Approximate values from a learned model for known or invented materials:

[ML-r2SCAN+rVV10] CuAu(101)/Ni2B(112) stack (remark: this method failed a lab check): work of separation W_sep = 3.12 J/m^2
[ML-r2SCAN+rVV10] Cu(001)/corundum-structured In2O3(0001) stack (remark: this method failed a lab check): work of separation W_sep = 1.46 J/m^2
[ML-r2SCAN+rVV10] NiAl(110)/K-terminated KMgF3(001) stack (remark: this method failed a lab check): work of separation W_sep = 0.35 J/m^2
[ML-r2SCAN+rVV10] Pd(111)/Ti2N(110) stack (remark: this method failed a lab check): work of separation W_sep = 4.38 J/m^2
[ML-r2SCAN+rVV10] Al(111)/Ti-terminated CaTiO3(010) stack (remark: this method failed a lab check): work of separation W_sep = 1.29 J/m^2
[ML-r2SCAN+rVV10] Pb(111)/WC-terminated W2C(110) stack (remark: this method failed a lab check): work of separation W_sep = 1.96 J/m^2
[ML-r2SCAN+rVV10] AgMg(110)/HfN(001) stack (remark: this method failed a lab check): work of separation W_sep = 1.84 J/m^2
[ML-r2SCAN+rVV10] Ag(111) on YAlO3(100) (orthorhombic perovskite structure) (remark: this method failed a lab check): work of separation W_sep = 0.88 J/m^2
[ML-r2SCAN+rVV10] CuZn(110)/PbF2(111) stack (remark: this method failed a lab check): work of separation W_sep = 0.57 J/m^2
[ML-r2SCAN+rVV10] Pd(111)/C54-structured TiSi2(111) stack (remark: this method failed a lab check): work of separation W_sep = 4.12 J/m^2
[ML-r2SCAN+rVV10] Co(0001)/MoO2(−101) stack (remark: this method failed a lab check): work of separation W_sep = 1.87 J/m^2
[ML-r2SCAN+rVV10] Pt3Sn(111)/LiGaO2(100) stack (remark: this method failed a lab check): work of separation W_sep = 1.85 J/m^2